Estimated by a model fitted to DFT

Calculations on Ti substituting for Zr and Ba occupying one Zr site side by side in monoclinic ZrO2 with ML-predicted HSE06 (remark: shallow levels aren't counted) yield a -2/-3 level below the conduction band minimum of 0.83 eV.
With ML-estimated HSE06, we obtain for substitutional copper on the gallium sublattice next to a germanium atom occupying a gallium site in wurtzite GaN [P63mc] (remark: shallow levels aren't counted) a charge transition level (+1/0) below the conduction band minimum of 2.92 eV.
With surrogate HSE06, we obtain for one B atom in place of a host Al atom with a single C atom replacing O as its nearest neighbour in α-Al2O3 [R-3c] (remark: shallow levels aren't counted) a transition level below conduction band (+2/0) of 4.64 eV.
Calculations on an extra Ni atom between lattice sites and As at a site normally held by C side by side in diamond (C) with ML-HSE06 (remark: shallow levels aren't counted) yield a depth of the +2/+1 level below the CBM of 4.48 eV.
Calculations on a nearest-neighbor pair of Zn replacing a Ge atom and In replacing a Ge atom in diamond-cubic Ge [Fd-3m] with estimated HSE06 (remark: shallow levels aren't counted) yield a -2/-3 level below the conduction band minimum of 0.14 eV.
With estimated HSE06, we obtain for the first-neighbour pair formed by the Mn interstitial and the Fe_Al substitutional defect in wurtzite AlN [P63mc] (remark: shallow levels aren't counted) a E_C − ε(+2/+1) of 3.93 eV.
With ML-HSE06, we obtain for C on Ti's site next to interstitial Fe in anatase TiO2 [I41/amd] (remark: shallow levels aren't counted) a transition level below conduction band (+1/0) of 0.14 eV.
With ML-estimated HSE06, we obtain for Pd on C's site next to vanadium (V, which isn't a vacancy) on Si's site in 4H-SiC [P63mc] (remark: shallow levels aren't counted) a charge-state transition level (1-/2-) under the CBM of 0.44 eV.
Calculations on a vacant oxygen site complexed with an interstitial vanadium atom in hexagonal La2O3 with ML-estimated HSE06 (remark: shallow levels aren't counted) yield a (1+/0) CTL below the CBM of 1.13 eV.
With ML-predicted HSE06, we obtain for the O-on-N substitution as a nearest neighbour of one Li atom in an interstitial position in beta-Si3N4 [P63/m] (remark: shallow levels aren't counted) a distance of the +2/0 level below the conduction band of 3.03 eV.
Calculations on K on the In site next to a Li atom occupying a Zn site in InGaZnO4 [P2/m] (an ordered alloy) with ML-HSE06 (remark: shallow levels aren't counted) yield a distance of the -2/-3 level below the conduction band of 1.32 eV.
Calculations on the Cl_S substitutional defect in the first coordination shell of interstitial N in 2H-MoS2 [P63/mmc] with surrogate HSE06 (remark: shallow levels aren't counted) yield a E_C − ε(0/-1) of 0.07 eV.